Estimates, from a fitted model

For each compound: ML-estimated band gap [eV]; ML-estimated incompressibility [GPa]; ML-estimated average atomic volume [Å³]
barium magnesium titanium oxide (Ba₀.₅Mg₀.₅TiO₃) is 3.5 125 11.74
KBaH4Cl3O2 is 6.9 21.4 17.14
ZnHg1.5Cu1.5Se2Cl4 is 1.8 33.6 24.2
SrIn2P4O14 is 4.3 66 12.91
CoTa₀.₇₈Sb₁.₂₂O₅.₈₅N₀.₁ is 2.5 179 11.47
Na0.8Li0.2ErS2 is 3.8 49.7 21.9
Tb₄Si₂Se₃O₇ is 3.0 117 15.31
magnesium nickel oxide (Mg₀.₈₉Ni₀.₁₁O) is 4.9 162 9.33
Ag₈SiSe₆ is 1.1 48.0 21.9
Rb₂NiGe₃S₈ is 2.3 24.7 25.0
TeMo₃S₇I₆ is 1.3 15.0 30.6
Sr₂GeSb₄Te₁₀ is 0.41 31.0 32.6
ordered BaS₀.₇₅Te₀.₂₅ is 3.4 42.6 34.8
copper bismuth oxide (CuBiO₃) is 1.1 54 13.21
MgSmTe₂BrO₆ is 3.8 47.1 17.00
Ge3Br7.92F0.08 is 3.6 9.9 33.0
SnH₅CI₂.₇₃Br₀.₂₇N₂ is 1.6 9.9 20.7
CsBi(SO₄)₂ is 4.1 30.3 15.70
CdGaSbSe is 1.0 55 28.1
hafnium thulium nitride (Hf₀.₀₆Tm₀.₉₄N) is 1.8 186 13.89
Ba₂Co₀.₈Ca₀.₂MoO₆ is 1.7 133 13.35
In6Fe4Ge5O20 is 2.0 154 12.19
LiMgIn2P3 is 1.6 56 22.1
H₄Au₀.₉₆C₂S₂Br₀.₀₄N₃ is 2.6 11.2 13.82
Li3As0.9P0.1 is 1.8 31.3 15.84
yttrium nickel selenide (Y₂NiSe₄) is 0.9 63 22.9
BaCuGe₄O₁₀ is 3.1 73 14.09
Cd0.04In0.96Te0.08As0.92 is 0.55 57 28.3
cesium iridium palladium chloride (Cs₂Ir₀.₉Pd₀.₁Cl₆) is 1.5 11.8 29.6
potassium cadmium chloride (K₂CdCl₄) is 5.1 18.8 28.9
Cu₀.₅₅Ga₀.₆Ge₀.₄S₂ is 2.5 58 20.0
KAu(ClO₃)₄ is 3.1 15.9 15.61